crystal & symmetry & system & method & remark & result \\
\hline
Hf3Al3Ir & Fd-3m & - & ML-r2SCAN & - & bulk modulus 152 GPa \\
KTa2Mo2Si8Ir16 & Cmcm & (130) surface & an ML model of the study of adsorption in HSE06 (starting from r2SCAN's structures) & - & adsorption energy of OH by HSE06 -1.18 eV \\
LiAlSiS4 & C2221 & lithium vacancy (V_Li) & ML-DD-RSH-CAM & further charges may be stable & transition level above valence band (0/-1) 1.25 eV \\
ordered Mg0.5Cd0.5 & P4/nmm & - & ML-r2SCAN & - & predicted band gap 0.00 eV \\
Na2ThAs2 & P-3m1 & - & ML-r2SCAN and r2SCAN+rVV10 & - & static dielectric constant 18.2 \\
natrotantite (Na2Ta4O11) & - & tungsten substitutional on tantalum (W_Ta) & ML-DD-RSH-CAM & further charges may be stable & transition level above valence band (0/-1) 4.76 eV \\
Sc2S3(001) covered by Zr2InN(0001), fit 2 & - & - & ML-r2SCAN+rVV10 with HSE06 band edges & this method failed a lab check & electron barrier 0.06 eV \\
Rb5SiO4(OH) & C2/m & - & ML-r2SCAN & - & electronic permittivity 2.56 \\
IrTe2–h-BN monolayer interface & - & - & ML-r2SCAN+rVV10 with HSE06 band edges & this method failed a lab check & electron barrier 3.79 eV \\
MnSbO4 & Imma & at 300 K & ML-r2SCAN+U & - & isotopically pure lattice thermal conductivity 17.7 W/(m K) \\
Ag3Ta2O8 & C2/c & - & ML-r2SCAN+U & - & predicted band gap 0.43 eV \\
Nb5N6 & P63/mcm & - & ML-r2SCAN & - & mean linear thermal expansion at 300 K 6.1 ppm/K \\
P2Se2S & R-3m & - & ML-HSE06+D3 & - & electronic permittivity 24.9 \\
Sr2CoH6 & Fm-3m & (110) surface & ML-r2SCAN & - & work function 2.40 eV \\
monolayer MoS2 on RuO2(110) & - & - & ML-r2SCAN+rVV10 & - & unrelaxed work of separation 0.41 J/m² \\
amorphous Al0.8Ge0.2O1.16N0.29 on SiGe & - & - & ML-r2SCAN with hybrid band edges & a learned potential made the glass; this method failed a lab check & electron barrier 1.36 eV \\
MgPtAu3 & Cmcm & - & ML-r2SCAN & - & formation energy -0.35 eV per atom \\
Sr2CaAuN & P4/mmm & - & ML-r2SCAN+rVV10 & - & shear modulus 29.8 GPa \\
junction between In0.9375Al0.0625As0.1875P0.8125 and GaSb0.125As0.875 on a (001) InP substrate & - & - & ML-HSE06+SOC & this method failed a lab check & electron barrier from the first layer into the second -0.12 eV \\
KPbS9O2 & Cmc21 & - & ML-r2SCAN & - & electronic permittivity 4.36 \\
hexagonal MoTe2(0001) covered by RuB2(001) & - & - & ML-r2SCAN+rVV10 with HSE06 band edges & this method failed a lab check & electron barrier 0.27 eV \\
RaMgF4 & Cmc21 & fluorine vacancy (V_F) & ML-HSE06 & further charges may be stable & transition level above valence band (0/-1) 8.10 eV \\
Sc2Mo3In & P-3m1 & - & ML-r2SCAN & - & bulk modulus 133 GPa \\
monolayer ZrSe2 on IrO2(110) & - & - & ML-r2SCAN+rVV10 with HSE06 band edges & this method failed a lab check & electron barrier 0.71 eV \\